Estimates, from a fitted model

For each compound: ML-estimated heat conductivity [W/(m K)]; ML-estimated Debye temperature Θ_D [K]; ML-estimated hardness [gigapascals]; ML-estimated bulk modulus B [GPa]
Fe4GeO8 (C2/m): 6.7 556 8.5 181
Tb2SiO5: 3.18 431 7.7 113
BaAsO3: 2.10 307 3.60 58
CaGeO4Zn: 2.88 367 5.3 88
Mg2Nb2Zn2O9: 2.71 514 9.1 153
AgCoTe2 (I-42d): 10.2 190 1.58 63
Rb2Ag6GeSe2S4: 0.220 168 1.02 36.0
Ge2H: 9.3 268 2.76 26.3
YMnAs3O8: 2.03 328 4.00 57
Cd2As: 1.70 185 1.31 58
ZnH: 7.0 331 1.90 49.4
LuSe5: 8.0 162 1.27 27.9
BaRb2Te2: 1.37 127 0.493 16.1
Hf0.9Re0.1I4: 0.64 104 0.82 11.5
RbBaF3: 1.89 245 0.81 38.0
CuBiSe2: 0.76 183 1.32 49.9
Sb4Se10: 0.96 166 0.73 20.8
RbAg2I3: 0.164 94.8 0.390 11.3
NaLaSn2O6: 3.73 498 8.0 157
ordered Cs0.5Rb0.5Br: 0.93 138 0.125 14.5
Ca5Bi3 (P63/mcm): 1.34 202 1.70 38.4
Na2TiWO6: 2.57 482 6.0 121
Sc2AgCCl3: 2.13 275 2.74 53
Ca1.004Mg0.982Mn0.003Fe0.0088Ni0.0022C2O6: 5.7 581 3.78 98
Tm2Zr2O7: 1.88 513 12.8 169
Fe2In2S5: 2.31 247 2.73 54
Cl6HgO4: 1.03 144 0.84 12.6
Ba0.6Sr0.4F2: 3.35 308 1.32 59
MgAlSiP3: 10.1 451 7.4 82
Sm1.99Pt0.01O3: 3.32 366 7.5 150
Sr2.25Ba0.75SnO: 0.81 262 3.21 50
MgNi0.005Ag0.4825Sb0.99Pd0.4825: 38.7 250 2.63 71